In0.375Ga0.625As0.8125P0.1875/Al0.375Ga0.625As interface grown on GaAs(001) by ML-HSE06 + SOC (remark: this method failed a lab check) → electron barrier from the first layer into the second 0.54 eV
ScMgSbSe (space group P4/mmm) by ML-DFT-r2SCAN → estimated band gap 0.00 eV
orthorhombic perovskite NaMgF3 by ML-HSE06, on the structure from r2SCAN+U → electronic permittivity 1.90
Pd3P on Si(110), with segregated Ge by ML-r2SCAN with HSE06 band edges (remark: this method failed a lab check) → electron barrier 0.58 eV
ZnBeSe2 (space group Pmn21) by ML-DFT-r2SCAN (remark: without LO-TO splitting) → highest zone-center phonon frequency 521 cm-1
LiSrGaB2N4 (space group P-1) by ML-DFT-r2SCAN → bulk modulus 96 GPa
C11H11NO4 (space group P-1) by ML-r2SCAN+rVV10 → shear modulus 6.3 GPa
monoclinic Lu7AlZn8O20 (space group C2/c, No. 15) by ML-DFT-r2SCAN → formation energy -2.78 eV/atom
CuPdSbS3 (space group P212121), Pd on Cu's site by ML-r2SCAN with HSE06 band edges (remark: further charges may be stable) → transition level above valence band (0/-1) 0.75 eV
tetragonal Er2BiO2 (110) surface (space group I4/mmm, No. 139) by ML-DFT-r2SCAN → surface energy 0.96 J/m2
monoclinic Tl5I2Cl3 (space group C2/m, No. 12) by ML-r2SCAN+rVV10 → formation energy -0.98 eV/atom
MgCrSb (space group F-43m), (110) surface by ML-DFT-PBEsol → work function 4.01 eV
HfTiCSe (space group P-6m2) by ML-DFT-r2SCAN → formation energy -1.26 eV/atom
orthorhombic LuCoO3 (210) surface (space group Pnma, No. 62) by ML-RPBE → adsorption energy of OOH by RPBE 3.29 eV
monoclinic Rb3FeO3 (space group C2/m, No. 12), neutral point defect Vac_O, O-rich by ML-DFT-HSE06 → formation energy 4.23 eV
orthorhombic Nd2TeO6 (space group P212121, No. 19), point defect Ti_Nd, in the growth that favours it most by ML-r2SCAN+rVV10 with HSE06 band edges (remark: further charges may be stable) → formation energy with Fermi level in mid gap 1.56 eV